Estimates from a network trained on simulations (not calculations)

Compound, Method, Remark, Ec − EF at the interface [eV]
monolayer BiOI on TiTe2, ML-r2SCAN+rVV10 with HSE06 band edges, this method failed a lab check, 0.18